crystal & space group & case & theory & remark & result \\
\hline
ordered In$_{0.5}$Ga$_{0.5}$P & P-4m2 & uranium incorporated on the gallium sublattice & an ML model of the study of a defect (r²SCAN, against HSE06's band edges, with one trapped carrier's self-interaction removed) & further charges may be stable & E$_{form}$ (mid-gap Fermi level, growth conditions favoring the defect) 1.99 eV \\
CuHg$_2$InS$_4$ (copper mercury indium sulfide) & Pmn2$_1$ & tin incorporated on the indium sublattice, in the growth that favours it most & ML-r²SCAN with HSE06 band edges & further charges may be stable & defect formation energy with E$_F$ halfway between the VBM and CBM -0.13 eV \\
RbSn$_2$(AsO$_4$)$_3$ & R-3 & iodine incorporated on the oxygen sublattice, in the growth that favours it most & ML-r²SCAN with HSE06 band edges & further charges may be stable & defect formation energy with E$_F$ halfway between the VBM and CBM 1.85 eV \\
Al$_4$Sn$_3$O$_{12}$ (aluminum tin oxide) & P1 & vacant aluminum site, in the growth that favours it most & ML-r²SCAN with HSE06 band edges & further charges may be stable & defect formation energy with E$_F$ halfway between the VBM and CBM 4.90 eV \\
KCdB$_3$O$_6$ & C2/c & hydrogen in an interstitial position & an ML model of the study of a defect (r²SCAN, against HSE06's band edges) & further charges may be stable & E$_{form}$ (mid-gap Fermi level, growth conditions favoring the defect) 1.13 eV \\
ordered In$_{0.75}$Ga$_{0.25}$N & Cm & hydrogen in an interstitial position, in the growth that favours it most & ML-r²SCAN with HSE06 band edges & further charges may be stable & defect formation energy with E$_F$ halfway between the VBM and CBM 0.21 eV \\
Tl$_3$Ca$_2$PaS$_6$ (thallium calcium protactinium sulfide) & C2/m & hydrogen in an interstitial position & an ML model of the study of a defect (r²SCAN+rVV10, against HSE06's band edges) & further charges may be stable & E$_{form}$ (mid-gap Fermi level, growth conditions favoring the defect) 1.53 eV \\
Mg2CdZnSe4 & I-42m & Mg on Zn's site, in the growth that favours it most & ML-r²SCAN+rVV10 with HSE06 band edges & further charges may be stable & defect formation energy with E$_F$ halfway between the VBM and CBM -0.05 eV \\
NdCuMnTe3 & Cmmm & Mn on Nd's site, in the growth that favours it most & ML-r²SCAN+rVV10 with HSE06 band edges & further charges may be stable & defect formation energy with E$_F$ halfway between the VBM and CBM 0.58 eV \\
BeSiAs$_2$ & Pca2$_1$ & hydrogen in an interstitial position & an ML model of the study of a defect (r²SCAN, against HSE06's band edges) & further charges may be stable & E$_{form}$ (mid-gap Fermi level, growth conditions favoring the defect) 2.03 eV \\
ordered ZnTe$_{0.5}$Se$_{0.5}$ & P3m1 & iron incorporated on the zinc sublattice, in the growth that favours it most & ML-r²SCAN+rVV10 with HSE06 band edges & further charges may be stable & defect formation energy with E$_F$ halfway between the VBM and CBM 0.36 eV \\
ErCuS$_2$ (erbium copper sulfide) & Pnma & iron incorporated on the erbium sublattice, in the growth that favours it most & ML-r²SCAN with HSE06 band edges & further charges may be stable & defect formation energy with E$_F$ halfway between the VBM and CBM 0.55 eV \\
ordered GeSe$_{0.5}$S$_{0.5}$ & Pmc2$_1$ & arsenic incorporated on the selenium sublattice & an ML model of the study of a defect (r²SCAN+rVV10, against HSE06's band edges) & further charges may be stable & E$_{form}$ (mid-gap Fermi level, growth conditions favoring the defect) 0.40 eV \\
BiSe$_2$ (bismuth selenide) & C2/m & oxygen incorporated on the selenium sublattice, in the growth that favours it most & ML-r²SCAN+rVV10 with HSE06 band edges & further charges may be stable & defect formation energy with E$_F$ halfway between the VBM and CBM 0.83 eV \\
Sm$_2$GaAgSnS$_7$ & P2$_1$/c & sulfur self-interstitial, in the growth that favours it most & ML-r²SCAN with HSE06 band edges & further charges may be stable & defect formation energy with E$_F$ halfway between the VBM and CBM 1.28 eV \\
Sb$_2$S$_3$ & Pnma & selenium incorporated on the sulfur sublattice, in the growth that favours it most & ML-r²SCAN+rVV10 with HSE06 band edges & further charges may be stable & defect formation energy with E$_F$ halfway between the VBM and CBM 0.01 eV \\
ZrW2O8 & C2/m & interstitial W, in the growth that favours it most & ML-r²SCAN+rVV10 with HSE06 band edges & further charges may be stable & defect formation energy with E$_F$ halfway between the VBM and CBM 1.45 eV \\
CeO2 & Fm-3m & Zr on Ce's site, in the growth that favours it most & ML-r²SCAN with HSE06 band edges & further charges may be stable & defect formation energy with E$_F$ halfway between the VBM and CBM 0.53 eV \\
MgSe (magnesium selenide) & F-43m & vacant magnesium site & an ML model of the study of a defect (r²SCAN+rVV10, against HSE06's band edges, with one trapped carrier's self-interaction removed) & further charges may be stable & E$_{form}$ (mid-gap Fermi level, growth conditions favoring the defect) 1.85 eV \\
C$_2$H$_4$N$_4$O$_2$S$_2$ & P2$_1$/c & hydrogen-on-nitrogen antisite, in the growth that favours it most & ML-r²SCAN with HSE06 band edges & further charges may be stable & defect formation energy with E$_F$ halfway between the VBM and CBM 0.85 eV \\
AgCu$_2$NbTe$_4$ (silver copper niobium telluride) & P-42m & hydrogen in an interstitial position & an ML model of the study of a defect (r²SCAN, against HSE06's band edges) & further charges may be stable & E$_{form}$ (mid-gap Fermi level, growth conditions favoring the defect) 1.90 eV \\
Mg3(BO3)2 & Pnnm & Si on B's site, in the growth that favours it most & ML-r²SCAN with HSE06 band edges & further charges may be stable & defect formation energy with E$_F$ halfway between the VBM and CBM 1.66 eV \\
Ba$_5$CaSi$_2$O$_{15}$ & P-3m1 & barium-on-calcium antisite, in the growth that favours it most & ML-r²SCAN with HSE06 band edges & further charges may be stable & defect formation energy with E$_F$ halfway between the VBM and CBM 1.25 eV \\
ordered Si$_{0.75}$Sn$_{0.25}$Te & I-42m & arsenic incorporated on the tellurium sublattice & an ML model of the study of a defect (r²SCAN+rVV10, against HSE06's band edges, with one trapped carrier's self-interaction removed) & further charges may be stable & E$_{form}$ (mid-gap Fermi level, growth conditions favoring the defect) 0.25 eV \\
BaIn$_2$Te$_4$ (barium indium telluride) & I-4 & magnesium incorporated on the barium sublattice, in the growth that favours it most & ML-r²SCAN with HSE06 band edges & further charges may be stable & defect formation energy with E$_F$ halfway between the VBM and CBM 0.85 eV \\
Ag$_2$In$_2$Se$_3$S & C2 & hydrogen in an interstitial position & an ML model of the study of a defect (r²SCAN+rVV10, against HSE06's band edges) & further charges may be stable & E$_{form}$ (mid-gap Fermi level, growth conditions favoring the defect) 1.14 eV \\
Ag$_3$VS$_4$ (silver vanadium sulfide) & P-43m & oxygen incorporated on the sulfur sublattice, in the growth that favours it most & ML-r²SCAN+rVV10 with HSE06 band edges & further charges may be stable & defect formation energy with E$_F$ halfway between the VBM and CBM 0.95 eV \\
As3CuSnSe7 & P-1, No. 2 & Sn(As), in the growth that favours it most & ML-r²SCAN+rVV10 with HSE06 band edges & further charges may be stable & defect formation energy with E$_F$ halfway between the VBM and CBM 0.53 eV \\
ZrF4 & P21/c & Ta on Zr's site, in the growth that favours it most & ML-r²SCAN with HSE06 band edges & further charges may be stable & defect formation energy with E$_F$ halfway between the VBM and CBM -1.69 eV \\
CdBSbTe & R3m & vacant boron site, in the growth that favours it most & ML-r²SCAN+rVV10 with HSE06 band edges & further charges may be stable & defect formation energy with E$_F$ halfway between the VBM and CBM 1.41 eV \\
Cu$_2$GeTeS$_2$ & Imm2 & indium incorporated on the copper sublattice & an ML model of the study of a defect (r²SCAN, against HSE06's band edges) & further charges may be stable & E$_{form}$ (mid-gap Fermi level, growth conditions favoring the defect) 1.43 eV \\
Zr$_2$SnO$_5$ (zirconium tin oxide) & P-1 & zirconium self-interstitial, in the growth that favours it most & ML-r²SCAN with HSE06 band edges & further charges may be stable & defect formation energy with E$_F$ halfway between the VBM and CBM 4.37 eV \\